Machine-learning estimates, not calculations

crystal & method & remark & work of separation [J/m²] \\
\hline
cubic YB₁₂(111) on top of cubic CdTe(111)B & ML-r2SCAN+rVV10 & this method failed a lab check: work of separation & 0.84 \\
trigonal Sc₂C(101̄0) on top of tetragonal TiAl(101) & ML-r2SCAN+rVV10 & - & 2.26 \\
orthorhombic NiGe(001) on top of cubic Mo₃Ga(100) & ML-r2SCAN+rVV10 & - & 3.63 \\
rhombohedral RbSmSe₂(101̄1) on top of hexagonal LaSeF(101̄0) & ML-r2SCAN+rVV10 & - & 0.6 \\
hexagonal Ru(0001) on top of rhombohedral Ni₃Se₂(101̄1) & ML-r2SCAN+rVV10 & - & 2.56 \\
F-43m GaSb(110) on R-3 ZnTiO3(10-14) & ML-r2SCAN+rVV10 & - & 0.47 \\
D03 LaMg₃(110) on top of chalcopyrite-type ZnSnSb₂(110) & ML-r2SCAN+rVV10 & this method failed a lab check: work of separation & 1.64 \\
V(110)/Si-terminated X1 oxyorthosilicate-structured La₂SiO₅(010) interface & ML-r2SCAN+rVV10 & this method failed a lab check: a work of adhesion's change between two substrates & 1.62 \\
cubic Pr₂O₃(110) on top of monoclinic LaTaO₄(100) & ML-r2SCAN+rVV10 & - & 2 \\
trigonal NiTe₂(0001) on top of cubic LaPd₃(111) & ML-r2SCAN+rVV10 & - & 1.61 \\
face-centered cubic Pb(111) on top of cubic HgF₂(111) & ML-r2SCAN+rVV10 & this method failed a lab check: work of separation & 1.42 \\
Nowotny–Juza LiZnN(110) on top of cubic ZnSe(110) & ML-r2SCAN+rVV10 & - & 0.76 \\